Surrogate-model predictions for known or invented materials:

Q: What does ML-r2SCAN+rVV10 give for a (101)-oriented tetragonal Ga3LuTe4 surface (I4/mmm, #139)?
A: The γ_surf is 0.38 J/m2.